Surrogate-model predictions

Compound; Symmetry; System; Method; Remark; Result
bixbyite Y2O3; -; Cl atom occupying an O site paired with P at an Y site; ML-HSE06; -; binding energy of the -1 complex 2.02 eV
Si; Fd-3m; interstitial Re with charge +1, diamond-cubic; estimated r2SCAN; -; migration barrier 1.53 eV
2H-WSe2; P63/mmc; Nb_W-Nb_W pair; ML-predicted HSE06; shallow levels aren't counted; transition level above valence band (-1/-2) 0.39 eV
zinc-blende GaP; F-43m; nearest-neighbor pair of a Cl atom at an interstitial site and a Ta_Ga substitution; ML-estimated HSE06; -; binding energy evaluated at the valence band's top -0.31 eV
diamond-cubic Ge; Fd-3m; Ga_Ge substitution next to Te on the Ge site; estimated HSE06; -; binding energy (positive if they attract) (Ga_Ge(-1) + Te_Ge(+2) → Ga_Ge–Te_Ge(+1)) 0.83 eV
ZB GaAs; -; complex of a vacancy on the Ga site and a Cr_i interstitial; ML-HSE06; -; binding energy of the complex formed via v_Ga(-2) + Cr_i(+1) → v_Ga–Cr_i(-1) 2.2 eV
Hf0.5Zr0.5O2 in hafnia's polar orthorhombic form, with Hf and Zr in alternate (001) planes; -; 1NN complex of the Cr_i defect with substitutional P on the Zr site; surrogate HSE06; shallow levels aren't counted; ε(+1/-1) referenced to the valence band edge 4.15 eV
zinc-blende InP; F-43m; 1NN complex of the Zn_In substitutional defect with substitutional As on the In site; surrogate HSE06; shallow levels aren't counted; thermodynamic charge transition level (0/-1) from the valence band 1.18 eV
wurtzite AlN; -; Be_Al-Cl_N pair; ML-predicted HSE06; -; binding energy (positive if they attract) (between neutral defects) 5.47 eV
monoclinic HfO2; -; Na_Hf-Ta_Hf complex; ML-estimated HSE06; -; complex binding energy for total charge 0 0.4 eV
zinc-blende SiGe; -; vacancy of Si next to interstitial Cr, an ordered alloy; surrogate HSE06; shallow levels aren't counted; transition level for -1/-2 relative to the VBM 0.9 eV
Si3N4; -; Se interstitial [+2], β-phase; ML-r2SCAN; -; activation energy for migration 0.33 eV
In2O3; Ia-3; interstitial Ge atoms, q = +4, bixbyite; surrogate r2SCAN; -; migration barrier 1.49 eV
cubic BAs; F-43m; Y-on-B substitution with the B interstitial as its nearest neighbour; ML-estimated HSE06; shallow levels aren't counted; thermodynamic charge transition level (+1/0) from the valence band 1.11 eV
cubic ZnS; -; complex of Sb substituting for Zn and a Be interstitial; ML-estimated HSE06; -; pair binding energy (Sb_Zn(0) + Be_i(+2) → Sb_Zn–Be_i(+2)) 0.36 eV
cassiterite (SnO2); -; Nb_Sn-Se_O complex; estimated HSE06; -; binding energy (positive if they attract) (Nb_Sn(+1) + Se_O(+4) → Nb_Sn–Se_O(+5)) -0.71 eV